All values below are estimates from a machine-learned model of what the named method would give, not calculations or measurements. Some random noise has been added.

We consider an overlayer of CoAl(110) on Ta-ended tungsten carbide-structured TaN(10-11) with nitrogen at a dose of 4.4e14 cm^-2 at the buried interface (remark: this method has passed no lab check, and failed one on pairs that react), for which the surrogate r2SCAN+rVV10 interfacial work of separation (both surfaces relaxed, impurity retained by the one that binds it more strongly) is 3.1 J/m².
Here the relaxed work of separation (cost per unit area of detaching the film, with the impurity on the more favourable face) for HfC(001) coated with La(111), with carbon at an areal density of 12.8 nm^-2 at the boundary (remark: not checked against measurements) is given by surrogate r2SCAN meta-GGA as 1.1 J/m².
Density functional theory with surrogate r2SCAN meta-GGA puts the work of separation after relaxation for the Li(110)/HfC(110) interface after the addition of oxygen at a coverage of 0.27 ML (remark: not checked against measurements) at about 2.5 J/m².
Modelling the Sb(0001)-on-Si-ended CoSi(111) interface carrying carbon at a coverage of 0.44 ML (remark: not checked against measurements) with surrogate r2SCAN meta-GGA, one finds that the relaxed separation work is 1.0 J/m².
System: Pt(111)/MgO(110) with 10.3 hydrogen atoms per square nanometre between film and substrate (remark: this method failed a lab check: a work of adhesion's change between two substrates); functional: surrogate r2SCAN+rVV10; work of adhesion (energy per area to part the interface into relaxed surfaces, leaving the impurity where the energy is lower): about 1.9 J/m².
For reference, the surrogate r2SCAN meta-GGA interfacial work of separation (both surfaces relaxed, impurity retained by the one that binds it more strongly) for the Ru(0001)/LaAlO<sub>3</sub>(10-10) stack with 13.6 atoms of sulfur per square nanometre between the layers (remark: not checked against measurements) is about 0.0 J/m².
With exchange and correlation described by surrogate r2SCAN meta-GGA, the work of separation for a layer of Ru(0001) on a substrate of SnO<sub>2</sub>(110) with a sheet density of 1.4e15 chlorine atoms per cm² sandwiched between them (remark: not checked against measurements) is 0.4 J/m².
Entry for Ag(111) on IrO<sub>2</sub>(110) with sulfur at 0.94 monolayer coverage where the two meet (remark: not checked against measurements): surrogate r2SCAN meta-GGA relaxed interfacial work of separation = 0.5 J/m².
If surrogate r2SCAN+rVV10 is used for an interface holding chlorine at 0.14 monolayer coverage between TiN(001) and HfSi(111) (remark: this method has passed no lab check, and failed one on pairs that react), the resulting relaxed film-substrate work of separation is 0.41 J/m².
At the surrogate r2SCAN meta-GGA level, the work of separation after relaxation for the Au(111)/LaScO<sub>3</sub>(001) interface after the addition of 4.3e14 atoms/cm² of boron (remark: not checked against measurements) is 1.1 J/m².
Estimated work of adhesion (energy per area to part the interface into relaxed surfaces, leaving the impurity where the energy is lower) for Sn(100) on polar orthorhombic hafnia-structured ZrO<sub>2</sub>(210) with 10.3 atoms of sulfur per square nanometre where the two meet (remark: this method failed a lab check: a work of adhesion's change between two substrates) (surrogate r2SCAN+rVV10): 0.4 J/m².
As for an overlayer of Ag(111) on TeO<sub>2</sub>(101) with sulfur at 5.8 atoms per nm² at the buried interface (remark: this method failed a lab check: a work of adhesion's change between two substrates), the relaxed work of separation with surrogate r2SCAN+rVV10 comes out at 0.5 J/m².
The work of separation after relaxation obtained with surrogate r2SCAN+rVV10 for an interface holding chlorine at an areal density of 12.0 nm^-2 between Mo(110) and NbB(010) (remark: this method has passed no lab check, and failed one on pairs that react) is about 1.80 J/m².
Within the surrogate r2SCAN meta-GGA approximation, the relaxed work of separation (cost per unit area of detaching the film, with the impurity on the more favourable face) for Pd(001) on MgO(110) with 14.1 carbon atoms per square nanometre where the two meet (remark: not checked against measurements) takes the value 1.5 J/m².
The relaxed separation energy per unit area that surrogate r2SCAN+rVV10 assigns to Au(111) on BeO(11-20) with zirconium at a coverage of 0.80 ML trapped beneath the film (remark: this method failed a lab check: a work of adhesion's change between two substrates) is about 2.0 J/m².
What does surrogate r2SCAN+rVV10 give for the work of separation (relaxed separated slabs minus the joined interface, per unit area, with the impurity on its preferred side) of TiN(001) bonded to Zr-ended ZrB<sub>2</sub>(0001) with nitrogen at a dose of 8.7e14 cm^-2 in between (remark: this method has passed no lab check, and failed one on pairs that react)? 1.3 J/m².
Note that the surrogate r2SCAN+rVV10 relaxed separation energy per unit area for the Pd(111)/ZnWO<sub>4</sub>(010) junction incorporating 0.35 ML of chlorine (remark: this method failed a lab check: a work of adhesion's change between two substrates) is 0.4 J/m².
